Compound	Space group	System	Method	Surface energy γ [J/m²]
Cs2PtHg	Cmcm	(221) surface	ML-r²SCAN	0.2
cubic Gd₂MnB₂O₇	Pn3̄	(310) slab	ML-r²SCAN+U	1.1
rhombohedral Sc₃Pd₄In	R3̄m	(0001) slab	ML-r²SCAN	1.4
hexagonal Hf₅AuSn₃	P6₃/mcm	(112̄2) slab	ML-r²SCAN	1.6
rhombohedral Zr₈N₅	R3̄m	(0001) slab	ML-r²SCAN	2.2
orthorhombic TiGeO₄	Cmmm	(010) slab	ML-r²SCAN	0.8
monoclinic Ti₂PdMo₂	Pm	(101) slab	ML-r²SCAN	2.4
trigonal Am₃P₂Se	P3̄m1	(101̄0) slab	ML-r²SCAN	1.2
CaIn2O4	Cmcm	(130) surface	ML-r²SCAN	1.0
orthorhombic ordered Mg₀.₅Cd₀.₅GeAs₂	Pnma	(121) slab	ML-r²SCAN+rVV10	0.7
rhombohedral Ba₃Ni₂C₆	R3̄m	(0001) slab	ML-r²SCAN+rVV10	0.5
orthorhombic TlPbZrNbO₆	Pmn2₁	(101) slab	ML-r²SCAN	0.8
hexagonal ScNbS₂	P6₃/mmc	(101̄1) slab	ML-r²SCAN	1.2
orthorhombic Na₃Sr₂YbBi₃	Amm2	(101) slab	ML-r²SCAN+rVV10	0.6
orthorhombic CuS₂	Pbcn	(100) slab	ML-r²SCAN	0.3
orthorhombic Al₂SiTe	Pna2₁	(120) slab	ML-r²SCAN	0.7